{"compound": "GeS monolayer/Sb(01-12) interface", "method": "ML-r2SCAN+rVV10 with HSE06 band edges", "remark": "this method failed a lab check", "Schottky barrier to the conduction band [eV]": 1.1}
{"compound": "SnSe monolayer/CoSi2(111) interface", "method": "ML-r2SCAN+rVV10 with HSE06 band edges", "remark": "this method failed a lab check", "Schottky barrier to the conduction band [eV]": 1.0}
{"compound": "TiS3 monolayer/Re(0001) interface", "method": "ML-r2SCAN+rVV10 with HSE06 band edges", "remark": "this method failed a lab check", "Schottky barrier to the conduction band [eV]": 0.0}
{"compound": "ZrSe3 monolayer/Tl(10-10) interface", "method": "ML-r2SCAN+rVV10 with HSE06 band edges", "remark": "this method failed a lab check", "Schottky barrier to the conduction band [eV]": 0.4}
{"compound": "MoSSe monolayer (S side down)/HfSiS interface", "method": "ML-r2SCAN+rVV10 with HSE06 band edges", "remark": "this method failed a lab check", "Schottky barrier to the conduction band [eV]": 0.5}
{"compound": "SnS2 monolayer/ZrSiS interface", "method": "ML-r2SCAN+rVV10 with HSE06 band edges", "remark": "this method failed a lab check", "Schottky barrier to the conduction band [eV]": 0.3}
{"compound": "monolayer MoSi2N4 on NbSe2", "method": "ML-r2SCAN+rVV10 with HSE06 band edges", "remark": "this method failed a lab check", "Schottky barrier to the conduction band [eV]": 1.9}
{"compound": "ZrNCl monolayer/HfTe2 interface", "method": "ML-r2SCAN+rVV10 with HSE06 band edges", "remark": "this method failed a lab check", "Schottky barrier to the conduction band [eV]": 0.3}
{"compound": "PtSe2 monolayer/Cd(0001) interface", "method": "ML-r2SCAN+rVV10 with HSE06 band edges", "remark": "this method failed a lab check", "Schottky barrier to the conduction band [eV]": 0.6}
{"compound": "MoSSe monolayer (Se side down)/Ir(111) interface", "method": "ML-r2SCAN+rVV10 with HSE06 band edges", "remark": "this method failed a lab check", "Schottky barrier to the conduction band [eV]": 1.0}
{"compound": "ZrS3 monolayer/Sb(0001) interface", "method": "ML-r2SCAN+rVV10 with HSE06 band edges", "remark": "this method failed a lab check", "Schottky barrier to the conduction band [eV]": 0.1}
{"compound": "monolayer MoSSe (Se side down) on In(101)", "method": "ML-r2SCAN+rVV10 with HSE06 band edges", "remark": "this method failed a lab check", "Schottky barrier to the conduction band [eV]": 0.5}
{"compound": "WSSe monolayer (S side down)/Ru(10-11) interface", "method": "ML-r2SCAN+rVV10 with HSE06 band edges", "remark": "this method failed a lab check", "Schottky barrier to the conduction band [eV]": 0.7}
{"compound": "monolayer WSe2 on Ni(111)", "method": "ML-r2SCAN+rVV10 with HSE06 band edges", "remark": "this method failed a lab check", "Schottky barrier to the conduction band [eV]": 0.8}
{"compound": "WSi2N4 monolayer/HfN(100) interface", "method": "ML-r2SCAN+rVV10 with HSE06 band edges", "remark": "this method failed a lab check", "Schottky barrier to the conduction band [eV]": 0.0}
{"compound": "monolayer TiS3 on Bi(0001)", "method": "ML-r2SCAN+rVV10 with HSE06 band edges", "remark": "this method failed a lab check", "Schottky barrier to the conduction band [eV]": 0.2}
{"compound": "SnS monolayer/HfN(100) interface", "method": "ML-r2SCAN+rVV10 with HSE06 band edges", "remark": "this method failed a lab check", "Schottky barrier to the conduction band [eV]": 0.5}
{"compound": "MoSSe monolayer (Se side down)/Fe(110) interface", "method": "ML-r2SCAN+rVV10 with HSE06 band edges", "remark": "this method failed a lab check", "Schottky barrier to the conduction band [eV]": 0.9}
{"compound": "GeS monolayer/In(001) interface", "method": "ML-r2SCAN+rVV10 with HSE06 band edges", "remark": "this method failed a lab check", "Schottky barrier to the conduction band [eV]": 0.8}
{"compound": "monolayer SnS on TiS2", "method": "ML-r2SCAN+rVV10 with HSE06 band edges", "remark": "this method failed a lab check", "Schottky barrier to the conduction band [eV]": 1.9}
{"compound": "monolayer MoTe2 on CoSi2(111)", "method": "ML-r2SCAN+rVV10 with HSE06 band edges", "remark": "this method failed a lab check", "Schottky barrier to the conduction band [eV]": 1.1}
{"compound": "SnO monolayer/Rh(111) interface", "method": "ML-r2SCAN+rVV10 with HSE06 band edges", "remark": "this method failed a lab check", "Schottky barrier to the conduction band [eV]": 1.8}
{"compound": "monolayer MoSSe (S side down) on Rh(111)", "method": "ML-r2SCAN+rVV10 with HSE06 band edges", "remark": "this method failed a lab check", "Schottky barrier to the conduction band [eV]": 0.7}
{"compound": "MoSSe monolayer (Se side down)/WSi2(110) interface", "method": "ML-r2SCAN+rVV10 with HSE06 band edges", "remark": "this method failed a lab check", "Schottky barrier to the conduction band [eV]": 0.7}